# Learned estimates of DFT results for possibly hypothetical materials (not simulated directly)

Q: What does ML-r2SCAN give for Ba9Sr3Si8Pd16 [Cm]?
A: The G-modulus is 19.7 GPa.